Rough figures, taken from calculations and perturbed at random

formula; space group; case; functional; remark; result
θ-Al2O3; -; complex of an Al vacancy defect and H at an interstitial site; approximate hybrid DFT (HSE06); -; (0/-1) defect level above the top of the valence band 1.36 eV
ordered Hf0.5Zr0.5O2; No. 7; complex of a substitutional F impurity at the O site and a substitutional Si impurity at the Hf site, chemically ordered alloy; approximate hybrid DFT (HSE06); "some electrons of F_O–Si_Hf(-3) may be the host's own; some electrons of F_O–Si_Hf(-5) may be the host's own; F_O–Si_Hf(-5) may not be converged"; (-3/-5) defect level above the top of the valence band 5.66 eV
rutile GeO2; No. 136; interstitial Au (Au_i) diffusion, triply positive; approximate DFT (r2SCAN); -; ΔE_m ([0 0 1] direction) 1.07 eV
beta-Si3N4; -; nitrogen–silicon divacancy; approximate hybrid DFT (HSE06); -; (-1/-3) defect level above the top of the valence band 2.54 eV
cubic Y2O3; No. 206; complex of a substitutional Al impurity at the Y site and an O vacancy defect; approximate hybrid DFT (HSE06); -; E_b for Al_Y (q = 0) + v_O (q = 0) -> (Al_Y–v_O) (q = 0) (isolated defects minus complex) 0.59 eV
m-HfO2; -; complex of a substitutional Sr impurity at the Hf site and a substitutional Zr impurity at the Hf site; approximate hybrid DFT (HSE06); the host may rearrange around Sr_Hf(0); E_b for Sr_Hf (q = 0) + Zr_Hf (q = 0) -> (Sr_Hf–Zr_Hf) (q = 0) (isolated defects minus complex) -0.59 eV
diamond (C); -; Be-vacancy complex; approximate hybrid DFT (HSE06); Be_C–v_C(-3) may not be converged; E_b for Be_C (q = -2) + v_C (q = -1) -> (Be_C–v_C) (q = -3) (isolated defects minus complex) 1.29 eV
4H-SiC; -; complex of a substitutional S impurity at the C site and a substitutional Sc impurity at the Si site; approximate hybrid DFT (HSE06); -; E_b for neutral pair from neutral constituents (isolated defects minus complex) 3.68 eV